Predictions of a model fitted to DFT (not first-principles results)

According to ML-DFT-r2SCAN, the Cu host with Te solute at T = 850 K has an intergranular segregation free energy of -0.92 eV. According to an ML model of a learned potential, gallium-germanium-arsenic-tellurium glass (40 at.% Ga, 4 at.% Ge, 47 at.% As and 9 at.% Te) has a density ρ of 4.90 g cm⁻³. At the ML-r2SCAN, quasi-harmonic to first order level, Y2Cu2O5 [Iba2, No. 45] shows a r²SCAN orientation-averaged coefficient of linear thermal expansion at 300 K of 8.2 ×10⁻⁶ K⁻¹. According to ML-DFT-r2SCAN, Ba20PtRu11O48 [Pm, No. 6] has an electron effective mass m* of 16.5 m₀. At the ML-r2SCAN with HSE06 band edges level, Al on Cd's site in CdAlSbSe [R3m] (remark: further charges may be stable) shows a donor level (1+/0) above E_v of 1.33 eV. According to ML-DFT-r2SCAN, the SrAg2Se2 (10-11) surface [P-3m1, No. 164] (from the bulk band edges) has an ionization potential of 4.68 eV. At the ML-DFT-HSE06 level, the VIrSi (110) surface [F-43m, No. 216] (from the bulk band edges) shows an ionization potential of 4.95 eV. According to ML-DFT-r2SCAN, NiTi2S4 [Cm, No. 8] has a bulk modulus of 85 GPa. According to ML-DFT-r2SCAN, LuScO3 (lutetium scandate) [P2/m, No. 10] has a mean κ_lat at 300 K with no phonon–isotope scattering (r2SCAN phonon BTE) of 6.5 W/m-K. At the ML-DFT-r2SCAN level, Mg15TaNb3Zn18 [Fm-3m, No. 225] shows an electrical resistivity at 300 K of 39.3 μΩ cm. At the ML-DFT-r2SCAN level, PbMgTeO6 [P321, No. 150] shows an estimated VBM–CBM gap of 1.35 eV. According to ML-DFT-r2SCAN, LaHf2AlS2O5 [F222, No. 22] has an electronic part of the relative permittivity (ε_el) of 5.09. According to ML-DFT-r2SCAN, the Ba2In2As2PdSe4O17 (001) surface [P1, No. 1] (from the bulk band edges) has an ionization potential of 5.96 eV. At the ML-DFT-r2SCAN level, the (110) surface of MgGeAs2 [I-42d] shows an ionization potential of 5.40 eV. At the ML-DFT-r2SCAN level, Na2Ta2TlCuHg2S10 [I-4, No. 82] shows a r2SCAN electronic dielectric constant of 6.22. At the ML-DFT-r2SCAN level, Mg2HgZn2Se5 [I-4m2, No. 119] shows a mean κ_lat at 300 K with no phonon–isotope scattering (r2SCAN phonon BTE) of 2.39 W/m-K. At the ML-DFT-r2SCAN level, Li2Ag5Cd5 [C2/m, No. 12] shows a formation enthalpy of -0.12 eV/atom. According to ML-r2SCAN with HSE06's shift, germanium-tellurium-selenium glass (25 at.% Ge, 57 at.% Te and 18 at.% Se) (remark: a learned potential made the glass; this method failed a lab check) has an estimated E_Tauc of 0.75 eV. At the ML-DFT-r2SCAN level, a neutral Y vacancy (VY) in Y12Zn9Ni6Ir3Rh4 [P1, No. 1] (Y-rich) shows a defect formation energy of 2.88 eV. According to ML-DFT-r2SCAN, Sc2CoCuSi2 [P3m1, No. 156] has a formation enthalpy of -0.68 eV/atom. According to ML-DFT-r2SCAN, Ca(BH4)2 [I-42d] has an electron effective mass m* of 0.92 m₀. At the ML-DFT-r2SCAN level, Ru in Al at 550 K shows an intergranular segregation free energy of -0.48 eV. According to ML-HSE06 + SOC, In0.8125Al0.1875Sb/Hg0.3125Cd0.6875Se on In0.75Ga0.25Sb(001) (remark: this method failed a lab check) has a VBO (In0.8125Al0.1875Sb − Hg0.3125Cd0.6875Se) of 0.79 eV. According to ML-r2SCAN+U+rVV10, Ca4V4Sn3HgS16 [P2_1/m, No. 11] (remark: without LO-TO splitting) has a highest Γ-point phonon frequency of 428 cm-1. According to ML-r2SCAN+rVV10, a MnPd (110) [P4/mmm]/NdZn (100) [Pm-3m] junction (remark: this method failed a lab check) has a separation work of 2.87 J m⁻². At the ML-DFT-r2SCAN level, La6Zr6Bi4RuRh [P-62m, No. 189] shows an estimated VBM–CBM gap of 0.00 eV. At the ML-r2SCAN+rVV10 with HSE06 band edges level, a PtTe (0001) [R-3m] contact to HgI2 (001) [P4_2/nmc] (remark: this method failed a lab check) shows an E_c − E_F at the interface of 0.33 eV. At the ML-r2SCAN+rVV10 with HSE06 band edges level, a HoHg (110) [Pm-3m] contact to RbF (100) [Fm-3m] (remark: this method failed a lab check; 4f levels left out) shows an E_c − E_F at the interface of 0.29 eV. At the ML-DFT-r2SCAN level, YCu2Ge2 [P4/nmm, No. 129] shows a rigidity modulus of 44.9 GPa. At the ML-r2SCAN+rVV10 with HSE06 band edges level, a CuAl2 (110) [I4/mcm] contact to SrWO4 (001) [I4_1/a] (remark: this method failed a lab check) shows an E_c − E_F at the interface of 0.76 eV. According to ML-DFT-r2SCAN, a neutral B vacancy (VB) in TaPd2B2 [P4/mbm, No. 127] (B-rich) has a defect formation energy of 0.29 eV. According to ML-DFT-r2SCAN, VPt6Au [P4/mmm] has an electrical resistivity at 300 K of 23.4 μΩ cm.